Surrogate-model predictions

ML-estimated r2SCAN+rVV10 predicts that hexagonal PbI₂(0001) [4H polytype] deposited on β-ZrMo₂O₈(201̄) has a W_sep of 0.28 J/m2. ML-estimated r2SCAN+rVV10 predicts that a Pb(001)/V-terminated V₃Si(111) stack (remark: this method has passed no lab check, and failed one on pairs that react) has a W_sep of 2.27 J/m2. ML-estimated r2SCAN+rVV10 predicts that I41/amd Sn(101) on P6322 Ni3N(10-11) has a W_sep of 3.34 J/m2. ML-estimated r2SCAN+rVV10 predicts that Pm-3m Pd3Sn(100) on Fm-3m Ca(110) has a W_sep of 2.89 J/m2. ML-estimated r2SCAN+rVV10 predicts that cubic Laves phase HfMo₂(110) deposited on orthorhombic BaNb₂O₆(010) (remark: this method failed a lab check: work of separation) has a W_sep of 2.27 J/m2. ML-estimated r2SCAN+rVV10 gives hexagonal NdGa₂(101̄2) deposited on inverse perovskite Ti₃InN(100) a W_sep of 2.7 J/m2. ML-estimated r2SCAN+rVV10 predicts that perovskite Ti₃AlN(110) deposited on orthorhombic PtGe(101) has a W_sep of 4.27 J/m2. ML-estimated r2SCAN+rVV10 gives cubic CaS(100) deposited on PbFCl-type LaSF(101) a W_sep of 0.94 J/m2. ML-estimated r2SCAN+rVV10 gives MAX-phase Zr₂InN(0001) deposited on tetragonal Ba₂CaWO₆(101) (remark: this method failed a lab check: work of separation) a W_sep of 0.78 J/m2. ML-estimated r2SCAN+rVV10 predicts that Pnma MoGe2(101) on C2/c BiVO4(010) (remark: this method failed a lab check: work of separation) has a W_sep of 1.12 J/m2. ML-estimated r2SCAN+rVV10 predicts that Fm-3m Al(100) on Pnma PdSi(101) has a W_sep of 2.32 J/m2. ML-estimated r2SCAN+rVV10 gives Pm-3n Mo3Ge(100) on R-3m MgCN2(01-12) (remark: this method failed a lab check: work of separation) a W_sep of 1.26 J/m2. ML-estimated r2SCAN+rVV10 predicts that Fd-3m HfW2(100) on Fm-3m BaO(100) (remark: this method failed a lab check: work of separation) has a W_sep of 1.95 J/m2. ML-estimated r2SCAN+rVV10 gives tetragonal V₈N(110) deposited on tetragonal TiAlN₂(110) [rock salt (100)] a W_sep of 3.88 J/m2. ML-estimated r2SCAN+rVV10 gives face-centered cubic Au(110) deposited on orthorhombic Ru₅Si₃(100) a W_sep of 2.98 J/m2. ML-estimated r2SCAN+rVV10 gives a CuPd(110)/Hf-terminated SrHfO₃(010) stack (remark: this method failed a lab check: a work of adhesion's change between two substrates) a W_sep of 1.39 J/m2.